## Zn2CuGd in Pnma, #62
ML-DFT-r2SCAN results
formation enthalpy: -0.3 eV/atom